Estimates, from a fitted model

ML-estimated specific electrical resistance [μΩ cm]
Na1.8Mo6Te0.02Se5.98, 120
NiC6 (nickel carbide), 40
Pd2Ge (palladium germanide), 28
Bi7C12Fe8Pt21, 180
LuSi2Er2, 79
B2NNi2Y, 41
Sn3Te4 (tin telluride), 120